Source of all values: a machine-learned model estimating the named method's output, not calculations or measurements. Some random noise has been added.

The pairing energy (isolated neutral defects minus neutral pair, positive if bound) obtained with ML-HSE06 for germanium with interstitial Nb sitting right next to the Co_i defect is 1.5 eV.
The binding energy for the W interstitial immediately neighbouring one Ta atom in place of a host Si atom in SiGe, ordered as zinc blende (the real alloy is random) (remark: all defects neutral), according to ML-HSE06, is about 1.24 eV.
Note that the ML-HSE06 stepwise interstitial binding energy for the complex formed when an extra Ta atom between lattice sites joins a cluster of three Mg substituted next to a vacancy in Ge (Fd-3m) (remark: all defects neutral) is about 2.6 eV.
Applied to the nearest-neighbour configuration of an interstitial C atom and a single Cr interstitial in silicon (remark: all defects neutral), ML-HSE06 gives the binding energy as about 1.6 eV.
The entry for germanium containing one Ti atom in an interstitial position attached to the vacancy-centred N4V cluster (remark: all defects neutral) records the ML-HSE06 incremental interstitial binding energy as 2.9 eV.
The value we adopt for the ML-HSE06 defect binding energy (pair and separate parts all uncharged, positive means bound) of the La-on-Si substitution next to Re at a site normally held by Si in SiGe (F-43m) is 1.23 eV.
The neutral binding energy (referenced to the two isolated neutral defects, positive if pairing is favoured) obtained with ML-HSE06 for the nearest-neighbour configuration of the H_Si substitutional defect and a single Se atom replacing Si in Si is 2.9 eV.
For the defect-pair binding energy of a single C interstitial adjacent to vanadium at an interstitial site in Ge (remark: all defects neutral), ML-HSE06 yields 2.8 eV.
If ML-HSE06 is used for an interstitial Cl atom held at a vacancy with two Si on neighbouring lattice sites in germanium, the resulting incremental binding energy (separate cluster and interstitial minus the combined complex, all neutral) is 3.28 eV.
When a vacancy whose nearest neighbours include two Be in Si after capturing one vanadium atom in an interstitial position is treated with ML-HSE06, the interstitial detachment energy (cost of moving the added interstitial far from the cluster, all species neutral) is 2.5 eV.
The ML-HSE06 functional places the defect-pair binding energy for a defect pair in germanium with La at a site normally held by Ge next to substitutional Ta on the Ge site (remark: all defects neutral) at about 2.9 eV.
Going by ML-HSE06, the interstitial detachment energy (cost of moving the added interstitial far from the cluster, all species neutral) for interstitial O trapped by the B4V cluster in Ge (Fd-3m) should be 3.0 eV.
For the neutral-state binding energy of the 1NN complex of substitutional La on the Ge site with Fe on the Ge sublattice in SiGe, ML-HSE06 yields about 1.36 eV.
For the pair stabilization energy (energy saved by combining two neutral defects into a neutral complex) of the nearest-neighbour pair of one Au atom in an interstitial position and interstitial Zr in germanium, ML-HSE06 yields 1.55 eV.
Based on ML-HSE06, the stepwise interstitial binding energy for an interstitial Hf atom trapped by the vacancy-dopant cluster SV in Ge (Fd-3m) (remark: all defects neutral) is estimated at 3.4 eV.
The predicted total binding energy for a vacancy whose nearest neighbours include three Ga and one In in Si (remark: all defects neutral), using ML-HSE06, is about 5.8 eV.
For the total neutral-cluster binding energy of a dopant-vacancy complex of composition GaMgV in Si (Fd-3m), ML-HSE06 yields 3.8 eV.
In this work, the defect binding energy (pair and separate parts all uncharged, positive means bound) for one Se atom in place of a host Si atom and La occupying one Si site in adjacent positions in the Si (Fd-3m) lattice at the ML-HSE06 level is about 1.81 eV.
